Estimated by a model fitted to DFT

Within ML-r2SCAN+rVV10, β-PbF2(110) on a tetragonal MnF2(100) substrate is found to have a separation work of 0.5 J m-2.

Within ML-r2SCAN+rVV10, monoclinic Ni5Ge3(100) on a cubic SrTl(110) substrate is found to have a separation work of 2.2 J m-2.

hexagonal WC(10-10) on a tetragonal Ta3B2(100) substrate was studied in ML-r2SCAN+rVV10, where its separation work equals 5.3 J m-2.

Within ML-r2SCAN+rVV10, α-Cr2O3(01-12) on a cubic CuI(110) substrate is found to have a separation work of 0.4 J m-2.

Pmc21 AlGaN2(100) [wurtzite (11-20)] on Pnma Sr2Sn(100) was studied in ML-r2SCAN+rVV10, where its separation work equals 1.2 J m-2.

Within ML-r2SCAN+rVV10, hexagonal ZrB2(10-11) on a monoclinic Ag2SiS3(001) substrate (remark: this method failed a lab check: work of separation) is found to have a separation work of 1.6 J m-2.

Within ML-r2SCAN+rVV10, P4/mmm FePt(101) on I-42d AgInSe2(110) (remark: this method failed a lab check: work of separation) is found to have a separation work of 1.5 J m-2.

Within ML-r2SCAN+rVV10, body-centered tetragonal In(101) on a tetragonal AlInAs2(001) [zincblende (100)] substrate (remark: this method failed a lab check: work of separation) is found to have a separation work of 1.1 J m-2.

orthorhombic PdSi(011) on a tetragonal Bi2O2Te(112) substrate was studied in ML-r2SCAN+rVV10 (remark: this method failed a lab check: work of separation), where its separation work equals 1.6 J m-2.

hexagonal Ru2B3(10-12) on an orthorhombic YSi(010) substrate was studied in ML-r2SCAN+rVV10, where its separation work equals 3 J m-2.

Within ML-r2SCAN+rVV10, tetragonal CuAl2(110) on a fcc Th(111) substrate is found to have a separation work of 2.7 J m-2.

Within ML-r2SCAN+rVV10, fcc Al(110) on a monoclinic BaBiO3(010) substrate (remark: this method failed a lab check: work of separation) is found to have a separation work of 2.8 J m-2.

Pnma Sb2S3(101) on Cc Cu2SnS3(010) was studied in ML-r2SCAN+rVV10, where its separation work equals 0.4 J m-2.

Within ML-r2SCAN+rVV10, L21 Co2FeAl(100) on a fcc Pd(100) substrate is found to have a separation work of 5.3 J m-2.

trigonal Ti3O(0001) on an orthorhombic SrCaGe(100) substrate was studied in ML-r2SCAN+rVV10 (remark: this method failed a lab check: work of separation), where its separation work equals 1.4 J m-2.

Within ML-r2SCAN+rVV10, tetragonal Mo5Ge3(110) on a fcc Pt(110) substrate is found to have a separation work of 4.5 J m-2.

Within ML-r2SCAN+rVV10, the interface between Li(110) and NiGe(111) (remark: this method has passed no lab check, and failed one on pairs that react) is found to have an ideal work of separation (W_sep) of 2 J m-2.

Within ML-r2SCAN+rVV10, Al(001) on ZrSiO4(100) (zircon structure) (remark: this method failed a lab check: a work of adhesion's change between two substrates) is found to have an ideal work of separation (W_sep) of 1 J m-2.

Within ML-r2SCAN+rVV10, trigonal Ni2In3(10-10) on a β′-NbRu(101) substrate is found to have a separation work of 3.5 J m-2.

cubic Nb3Sn(110) on a cubic CoSi2(110) substrate was studied in ML-r2SCAN+rVV10, where its separation work equals 4.3 J m-2.

P63/mmc Ta4AlC3(0001) on F-43m BeTe(100) was studied in ML-r2SCAN+rVV10 (remark: this method failed a lab check: work of separation), where its separation work equals 2.1 J m-2.

Within ML-r2SCAN+rVV10, tetragonal Mo3B2(201) on a monoclinic TaSb2(20-1) substrate is found to have a separation work of 2.2 J m-2.

Within ML-r2SCAN+rVV10, trigonal Ag2BaS2(0001) on a rhombohedral Sb2Te2Se(0001) substrate is found to have a separation work of 0.6 J m-2.

CsCl-type PrCd(100) on a trigonal SiTe2(01-11) substrate was studied in ML-r2SCAN+rVV10, where its separation work equals 2.5 J m-2.